| Compound | Symmetry | System | Method | Remark | Result |
|---|---|---|---|---|---|
| Ir2Mg6B | Pmm2 | - | ML-r2SCAN | - | plasma frequency 4.09 eV |
| Ag2ZrTeO6 | Pmm2 | - | ML-r2SCAN | - | bulk modulus B_0 144 GPa |
| La (111) coating on BaO (001) | - | - | ML-r2SCAN+rVV10 | this method failed a lab check | interfacial cleavage energy 1.00 J/m2 |
| RbGdP4O12 | P21/c | - | ML-r2SCAN | - | effective mass of a hole (m*_h) 23.1 m0 |
| NiCa3Sr | Pmn21 | pair of Sr_Ni and Ni_Sr antisite defects, charge: 0 | ML-r2SCAN | - | formation energy of a close antisite pair 2.20 eV |
| Ti3RbGeAs3 | P4/nmm | (001) face | ML-RPBE | - | energy of oxygen adsorption with the revised Perdew–Burke–Ernzerhof (RPBE) functional 0.68 eV |
| amorphous SiO2/HfO2 with an oxide layer of 50% Ge and 50% Na, at 3.6×10¹⁴ cations/cm² | - | - | ML-r2SCAN | a learned potential made the glass; this method failed a lab check; the HfO2 is largely crystalline | gate threshold voltage shift -0.867 V |
| Mo3TiAs8S4O24 | Pm | - | ML-r2SCAN+U | - | bulk modulus B_0 26.0 GPa |
| TiKCsO3 | Cmcm | - | ML-r2SCAN | - | electronic contribution to the dielectric constant 3.25 |
| antimony | R-3m | scandium dissolved at low concentration | ML-r2SCAN+rVV10 | - | solution energy relative to the elemental solute -0.68 eV |
| K2HfB2O6 | R-3m | neutral vacancy on the O sublattice, O-rich | ML-r2SCAN | - | E_form 6.83 eV |
| CuCrP2S6 | P21/c | (001) surface | ML-r2SCAN+rVV10 | - | ionisation energy 6.20 eV |